{"formula": "ThHf4C5", "sg": "R-3m", "xc": "ML-r2SCAN meta-GGA", "magnetic moment [μB/atom]": 0.00}
{"formula": "Be₁₉SiN₁₀S₂", "sg": "No. 194", "xc": "ML-r2SCAN meta-GGA", "elastic constant C44 [GPa]": 102}
{"formula": "ordered Sr₂Li₃Mg₀.₅Cd₀.₅Pt", "sg": "No. 71", "xc": "ML-r2SCAN meta-GGA", "imaginary part of the interband dielectric function at 5 eV": 2.5}
{"formula": "PtK₂I₆(110) surface", "sg": "No. 225", "case": "from the bulk band edges", "xc": "ML-r2SCAN+rVV10", "CBM depth below vacuum [eV]": 5.7}
{"formula": "Au₂CaO₄", "sg": "No. 88", "case": "300 K", "xc": "ML-r2SCAN meta-GGA", "median mean free path (MFP) of heat-conducting phonons [nm]": 69}
{"formula": "As3AgIn3Sn2", "sg": "P-62m", "xc": "ML-r2SCAN meta-GGA", "width of the energy range where the principal components of Re ε differ in sign [eV]": 0.00}
{"formula": "Na₅K₂Ge₃SbAs₄", "sg": "No. 205", "xc": "ML-r2SCAN+rVV10 shifted to the HSE06 gap", "α_direct at λ = 589 nm [per μm]": 13}
{"formula": "Ru₄CaSe₁₂", "sg": "No. 204", "xc": "ML-r2SCAN meta-GGA", "R(450 nm) [%]": 45}
{"formula": "Co₃CaO₆(001) surface", "sg": "No. 12", "xc": "ML-r2SCAN+U", "estimated forbidden gap width at the crystal surface [eV]": 1.4}
{"formula": "In₄Tl₃NaSe₆S₂", "sg": "No. 4", "xc": "ML-r2SCAN+rVV10", "V/N [Å³ per atom]": 28}
{"formula": "ClZn", "sg": "No. 63", "xc": "ML-r2SCAN+rVV10 shifted to the HSE06 gap", "real refractive index (589 nm)": 2.0}
{"formula": "Ba3Ag3Ga", "sg": "C2/m", "xc": "ML-r2SCAN meta-GGA", "position of the reflectivity dip [nm]": 458}
{"formula": "AcSBr", "sg": "Pnma", "xc": "ML-r2SCAN+rVV10", "cohesive energy per atom [eV/atom]": 5.4}
{"formula": "SnMgSr₂S₅", "sg": "No. 63", "xc": "ML-r2SCAN meta-GGA", "lateral contraction ratio ν": 0.27}
{"formula": "Zr₂Y₂N₃", "sg": "No. 8", "xc": "ML-r2SCAN meta-GGA", "magnetic moment [μB/atom]": 0.00}
{"formula": "MoIn₂CsF₈", "sg": "No. 2", "xc": "ML-r2SCAN+U", "estimated minimum direct band gap [eV]": 2.7}